These notes report only estimates from a machine-learned model of what the named methods would give, not calculations or measurements. Some random noise has been added.

Within the ML-estimated r2SCAN+rVV10 approximation, the relaxed work of separation (cost per unit area of detaching the film, with the impurity on the more favourable face) for the Ag(001)-on-SnO2(101) (rutile structure) interface carrying 9.2e14 atoms/cm² of C (remark: this method failed a lab check: a work of adhesion's change between two substrates) takes the value 0.8 J/m².
Checked the ML-estimated r2SCAN interface segregation energy (lowest-energy interface site minus semiconductor bulk site) for an interstitial Ag atom at the amorphous HfSiO4/Si(001) interface (remark: an idealized interface; a learned potential made the glass) and got -0.50 eV.
ML-estimated r2SCAN | Cr at an interstitial site where PdIn meets Ge(001) (remark: an idealized interface) | dopant segregation energy | -1.95 eV
We report the ML-estimated r2SCAN work of adhesion (energy per area to part the interface into relaxed surfaces, leaving the impurity where the energy is lower) for Mo(110) on C-ended W2C(110) (ζ-Fe2N structure) with a sheet density of 1.0e15 P atoms per cm² trapped beneath the film (remark: not checked against measurements) as 1.3 J/m².
Here the work of separation (relaxed, with the impurity staying on whichever surface gives the lower energy) for an overlayer of Pb(111) on ruthenium diboride-type RuB2(110) with N at a dose of 8.2e14 cm^-2 at the buried interface (remark: not checked against measurements) is given by ML-estimated r2SCAN as 1.1 J/m².
The ML-estimated HSE06 number for the defect-pair binding energy (all species neutral, positive for attraction) of the Zr interstitial paired with interstitial F at nearest-neighbour distance in SiO2 is about 6.6 eV.
The ML-estimated r2SCAN functional places the segregation energy (dopant energy at the best interface site minus that inside the semiconductor) for an interstitial C atom at the interface of MoAl5 on Ge(111) (remark: an idealized interface) at -2.5 eV.
